Surrogate-model predictions

{"formula": "hexagonal Ru(10-10)/hexagonal Zr(10-10) interface", "xc": "ML-predicted r2SCAN+rVV10", "work of separation per unit area [J/m²]": 5.5}
{"formula": "tetragonal Ti2N(111)/cubic SrTe(100) interface", "xc": "ML-predicted r2SCAN+rVV10", "remark": "this method failed a lab check: work of separation", "work of separation per unit area [J/m²]": 1.1}